Estimated by a model fitted to DFT

Compound & Theory & Remark & Interface separation energy [J/m2] \\
\hline
SmRh (111) (Pm3̄m)/MoO₂ (010) (P2₁/c) & estimated r2SCAN+rVV10 & - & 2.57 \\
LaGa₂ (0001) (P6/mmm)/Ag (100) (Fm3̄m) & estimated r2SCAN+rVV10 & - & 2.05 \\
Fddd TiGe2(001) on C2/m In2Ge2O7(010) & estimated r2SCAN+rVV10 & this method failed a lab check: work of separation & 1.97 \\
CuS (0001) (P6₃/mmc)/Ba₅Nb₄O₁₅ (0001) (P3̄m1) & estimated r2SCAN+rVV10 & this method failed a lab check: work of separation & 0.58 \\